Calculated results with some random noise added

Ta, vacancy-mediated Sn_Ta (V_Ta partner), bcc by approximate r2SCAN → migration barrier (in all three dimensions) 0.84 eV
wurtzite AlN, Sc replacing an Al atom beside Hf replacing an Al atom by approximate HSE06 → energy gain upon Hf_Al(+1) + Sc_Al(0) → Hf_Al–Sc_Al(+1) 0.14 eV
β-Ga2O3, Ti_Ga substitutional defect paired with N at a site normally held by O at nearest-neighbour distance by approximate HSE06 → transition level for +1/0 relative to the VBM 1.9 eV
alpha-quartz SiO2 [P3221], extra Li atom between lattice sites adjacent to the Ge_Si substitutional defect by approximate HSE06 → charge transition level (+1/-1) below the conduction band minimum 2.07 eV